Estimated by a model fitted to DFT

At the ML-predicted HSE06 level, a complex of a barium atom occupying a gallium site and a Ge_Ga substitution in wurtzite GaN shows a pair binding energy (Ba_Ga(+1) + Ge_Ga(+1) → Ba_Ga–Ge_Ga(+2)) of -0.07 eV.
At the surrogate HSE06 level, a nearest-neighbor pair of a Cu_i interstitial and a S_As substitution in zinc-blende GaAs shows a complex binding energy with E_F at the conduction band's bottom of 0.66 eV.